To the reader: each result here is what a machine-learned model estimates the named functional would give, not a calculation or measurement. Some random noise has been added.

For Co(0001) on PtCoO2(01-12) (delafossite structure) with a sheet density of 4.3e14 S atoms per cm² where the two meet (remark: not checked against measurements), the separation energy per unit area (after relaxation, impurity kept on the side that minimizes the energy) at the estimated r2SCAN level of theory is 0.96 J/m².
The estimated r2SCAN data give the dopant segregation energy for one Cu atom in an interstitial position at an interface site in the LaSn3/SiGe(110) stack (remark: an idealized interface) as -1.7 eV.
With the estimated HSE06 functional, the interstitial-to-cluster binding energy for the Zn2V cluster in Si after capturing one F atom in an interstitial position (remark: all defects neutral) works out to 2.9 eV.
Question: For one Al atom in place of a host Ge atom at the interface of Pt3Si on Ge(001) (remark: an idealized interface), what is the segregation energy (energy change on moving the dopant from inside the semiconductor to its most stable interface site) in estimated r2SCAN? Answer: -1.26 eV.
With the estimated r2SCAN functional, the work of separation after relaxation for an interface holding 2.6 atoms of Ti per square nanometre between Ag(001) and Si-ended A15-type V3Si(111) (remark: not checked against measurements) works out to about 2.44 J/m2.
